ML estimates for possibly hypothetical materials.

Task: estimate the ML-r²SCAN+rVV10 result for CaZn2As2(0001) on top of K(100) (remark: this method failed a lab check).
Answer: work of separation 0.78 J/m²

Task: estimate the ML-r²SCAN+rVV10 result for TiSi2(001) [Cmcm] on top of AgGaS2(101) (remark: this method failed a lab check).
Answer: work of separation 1.22 J/m²

Q: What does ML-r²SCAN+rVV10 give for Pca21 PtGeSe(010) on R-3 CaPdF6(10-11) (remark: this method failed a lab check)?
A: The work of separation is 0.65 J/m².

Q: What does ML-r²SCAN+rVV10 give for Pt(100) on top of rhombohedral InSe(0001) (remark: this method failed a lab check)?
A: The work of separation is 1.23 J/m².

Q: What does ML-r²SCAN+rVV10 give for Cu2MgSiSe4(110) on top of cubic TaN(100) (remark: this method failed a lab check)?
A: The work of separation is 0.89 J/m².

Q: What does ML-r²SCAN+rVV10 give for Fd-3m TiW(100) [bcc (100)] on P3121 GaAsO4(01-12) (remark: this method failed a lab check)?
A: The work of separation is 3.69 J/m².

Task: estimate the ML-r²SCAN+rVV10 result for SrSn2As2(0001) on top of Fe3AsSe4(010) [Pmn2_1] (remark: this method failed a lab check).
Answer: work of separation 0.46 J/m²

Q: What does ML-r²SCAN+rVV10 give for tetragonal MoO2(100) on top of Pd3Sn(100) (remark: this method failed a lab check)?
A: The work of separation is 1.39 J/m².

Q: What does ML-r²SCAN+rVV10 give for BaAgP(10-12) on top of hexagonal CuAlO2(10-10), lattice match 2 (remark: this method failed a lab check)?
A: The work of separation is 0.80 J/m².

Task: estimate the ML-r²SCAN+rVV10 result for Sb2Te(0001) on top of NbFeSb(100) (remark: this method failed a lab check).
Answer: work of separation 1.83 J/m²

Q: What does ML-r²SCAN+rVV10 give for YGe(111) on top of LiCoO2(10-14) (remark: this method failed a lab check)?
A: The work of separation is 1.72 J/m².

Q: What does ML-r²SCAN+rVV10 give for Ti3Al(0001) on top of TiGe2(001) (remark: this method failed a lab check)?
A: The work of separation is 4.15 J/m².

Q: What does ML-r²SCAN+rVV10 give for P63/mmc MoSe2(0001) on R-3 CaSnO3(0001) (remark: this method failed a lab check)?
A: The work of separation is 0.37 J/m².

Task: estimate the ML-r²SCAN+rVV10 result for Fm-3m Li2S(110) on P63/mmc Nb4AlC3(0001) (remark: this method failed a lab check).
Answer: work of separation 1.72 J/m²

Task: estimate the ML-r²SCAN+rVV10 result for KTaO3(110) on top of rhombohedral Al2O3(11-23), lattice match 2 (remark: this method failed a lab check).
Answer: work of separation 1.72 J/m²

Q: What does ML-r²SCAN+rVV10 give for Mg2Sn(110) on top of CaNb2O6(010) (remark: this method failed a lab check)?
A: The work of separation is 0.96 J/m².

Task: estimate the ML-r²SCAN+rVV10 result for BaNbO3(110) on top of hexagonal CdSe(11-20) (remark: this method failed a lab check).
Answer: work of separation 0.87 J/m²

Q: What does ML-r²SCAN+rVV10 give for Hf3AlN(010) on top of MgO(100), lattice match 2 (remark: this method failed a lab check)?
A: The work of separation is 1.19 J/m².

Task: estimate the ML-r²SCAN+rVV10 result for KH(100) on top of rhombohedral Al2O3(0001) (remark: this method failed a lab check).
Answer: work of separation 1.61 J/m²

Q: What does ML-r²SCAN+rVV10 give for Zn3Mo2O9(10-2) on top of Pb2OClF(010) (remark: this method failed a lab check)?
A: The work of separation is 0.49 J/m².

Q: What does ML-r²SCAN+rVV10 give for Mg2Si(111) on top of AgGaTe2(110) (remark: this method failed a lab check)?
A: The work of separation is 0.69 J/m².

Task: estimate the ML-r²SCAN+rVV10 result for Re(10-10) on top of AlTaO4(001), lattice match 2 (remark: this method failed a lab check).
Answer: work of separation 1.77 J/m²

Q: What does ML-r²SCAN+rVV10 give for V5Si3(101) on top of AlN(0001)A, lattice match 3 (remark: this method failed a lab check)?
A: The work of separation is 3.76 J/m².

Q: What does ML-r²SCAN+rVV10 give for W2B(101) on top of HfB2(10-11) (remark: this method failed a lab check)?
A: The work of separation is 4.80 J/m².